# Predictions of a model fitted to DFT (not calculations)

## Ba3V2S8 (No. 10)
ML-DFT-HSE06 results
electronic dielectric constant: 5.75

## iron orthotantalate (FeTaO4) (No. 63)
ML-PBEsol+U results
electronic dielectric constant: 5.31

## TlHgAsS3 (Cmce)
ML-r²SCAN and r²SCAN+rVV10 results
electronic dielectric constant: 7.42

## Ca2SiSe4 (Pnma)
ML-HSEsol results
electronic dielectric constant: 4.56

## CuNO2 (No. 44)
ML-DFT-HSE06 results
electronic dielectric constant: 3.51

## ScGe3N5 (No. 11)
ML-DFT-r2SCAN results
high-frequency dielectric constant ε_∞ (r2SCAN): 5.59

## Co3PdO6 (No. 10)
ML-r²SCANh results
electronic dielectric constant: 9.4

## CaFeScO4 (P21/m)
ML-r²SCAN+U and HSE06 results
electronic dielectric constant: 3.88

## PrY3S6 (No. 11)
ML-DFT-HSE06 results
electronic dielectric constant: 5.95

## TlTeF5 (No. 62)
ML-DFT-HSE06 results
electronic dielectric constant: 2.64

## ZnZr4N6 (No. 12)
ML-DFT-HSE06 results
electronic dielectric constant: 8.1

## Cs2AgAl3F12 (No. 166)
ML-DFT-r2SCAN results
electronic dielectric constant: 2.14

## Li4Al2Hf5Nb4O25 (No. 1)
ML-DFT-r2SCAN results
electronic dielectric constant: 4.42

## Pb2CrOsO6 (No. 148)
ML-DFT-HSE06 results
electronic dielectric constant: 8.2

## Ra15AlSn6P19 (Pbam)
ML-r²SCAN and r²SCAN+rVV10 results
electronic dielectric constant: 8.4

## copper(II) hexafluorozirconate (CuZrF6) (No. 71)
ML-DFT-HSE06 results
electronic dielectric constant: 2.15